At the ML model of a learned potential level, a-As₁₃Sb₆Te₈₁ (at.%) shows a specific mass of 5.82 g cm⁻³.
At the ML-r2SCAN with HSE06's shift level, a-ZrO₂–HfO₂–La₂O₃–Al₂O₃ (45.9 mol% ZrO₂, 36.5 mol% HfO₂, 14.1 mol% La₂O₃, 3.5 mol% Al₂O₃) (remark: a learned potential made the glass; this method failed a lab check) shows a predicted Eg (Tauc) of 5.30 eV.
According to ML-r2SCAN+rVV10, a-Si₀.₈₂Sc₀.₁₈O₀.₉₅N₀.₆₄ (remark: a learned potential made the glass) has an E_form of -2.27 eV per atom.
At the ML-DFT (r2SCAN) level, V_Sn⁰ in SnIn₆Ge₄S₄ (C2/m) (in the tin-rich limit) shows an E_form of 1.59 eV.